Compound; Symmetry; System; Method; Remark; Result
CuSn3Bi2Pd2Au4; P-62m; -; ML-DFT-r2SCAN; -; plasma energy 5.05 eV
trigonal SrCu8Te10Pd3; P3m1, #156; (10-13) facet; ML-r²SCAN+rVV10; -; specific surface energy 0.55 J m⁻²
crystalline Si3Ti gate electrode on a-HfO2; -; -; ML-DFT-r2SCAN; "a learned potential made the glass; this method failed a lab check"; effective work function of the metal on the dielectric 3.83 eV
Os3Fe2Si3; P63/mcm; (10-10) surface; ML-DFT-r2SCAN; -; specific surface energy 2.19 J m⁻²
trigonal Cu3Pt2Hf3; P3, #143; -; ML-DFT-r2SCAN; -; estimated bandgap energy 0.00 eV
trigonal MgGa3N4; P3m1, #156; (01-11) facet; ML-DFT-r2SCAN; -; specific surface energy 1.64 J m⁻²
C11H12FIN2O2; P-1; -; ML-r²SCAN+rVV10; -; hole mass 8.1 m0
KNb0.75Sb0.25O3/LaScO3 on PbSnO3(001); -; -; an ML model of a dielectric-dependent hybrid + spin-orbit coupling; this method failed a lab check; valence band discontinuity ΔEv (positive if higher in KNb0.75Sb0.25O3) 0.05 eV
trigonal Pt5Ir; P-3m1, #164; -; ML-DFT-r2SCAN; -; plasma energy 6.79 eV
triclinic WMg2Pb2Sr2TeO12; P1, #1; -; ML-DFT-HSE06; -; estimated bandgap energy 3.97 eV
Sc4CoGa; C2/c; -; ML-DFT-r2SCAN; -; E_f -0.31 eV per atom
orthorhombic PbK2CsCl5; Immm, #71; (112) facet, from the bulk band edges; ML-r²SCAN+rVV10; -; IP 5.72 eV